These calculated values have been blurred a little, so none is exact.

Checked the approximate r2SCAN+rVV10 with HSE06 band edges conduction band offset E_c(GaGeTe) − E_c(GeSe) for the GaGeTe/GeSe vdW heterojunction and got -0.78 eV.
For the In2Se3-tet/MoSSe vdW heterojunction, the conduction band offset E_c(In2Se3-tet) − E_c(MoSSe) expected from approximate r2SCAN+rVV10 with HSE06 band edges is 0.21 eV.
Within approximate r2SCAN+rVV10 with HSE06 band edges, the conduction band offset E_c(WSe2) − E_c(MoSeS) for the WSe2/MoSeS vdW heterojunction comes to about 1.47 eV.
Applied to the MoSi2N4/GeSe vdW heterojunction, approximate r2SCAN+rVV10 with HSE06 band edges gives the conduction band offset E_c(MoSi2N4) − E_c(GeSe) as -0.9 eV.
The predicted conduction band offset E_c(BN) − E_c(WSi2N4) for the BN/WSi2N4 vdW heterojunction, using approximate r2SCAN+rVV10 with HSE06 band edges, is 1.8 eV.
For the conduction band offset E_c(LaOBr) − E_c(MoS2) of LaOBr on MoS2, approximate r2SCAN+rVV10 with HSE06 band edges yields about 1.78 eV.
